# Machine-learning estimates for known or invented materials (not simulated directly)

With ML-r2SCAN+rVV10, we obtain for K<sub>2</sub>Pt (110) covered by TaIr<sub>3</sub> (100), coincidence cell 3 (remark: this method failed a lab check) a work of separation W<sub>sep</sub> of 2.40 J/m^2.